These calculated values have been blurred a little, so none is exact

formula & symmetry & case & method & remark & result \\
\hline
β-Ga2O3 & C2/m & calcium incorporated on the gallium sublattice complexed with iron incorporated on the gallium sublattice (Ca_Ga–Fe_Ga) & approximate DFT-HSE06 & - & complex binding energy for Ca_Ga^{×} + Fe_Ga^{×} -> (Ca_Ga–Fe_Ga)^{×} (energy cost of separating the pair) 0.86 eV \\
monoclinic HfO2 & P21/c & strontium incorporated on the hafnium sublattice complexed with tantalum incorporated on the hafnium sublattice (Sr_Hf–Ta_Hf) & approximate DFT-HSE06 & the host may rearrange around Sr_Hf–Ta_Hf(+2); the host may rearrange around Sr_Hf(+1) & complex binding energy for Sr_Hf^{•} + Ta_Hf^{•} -> (Sr_Hf–Ta_Hf)^{••} (energy cost of separating the pair) -0.13 eV \\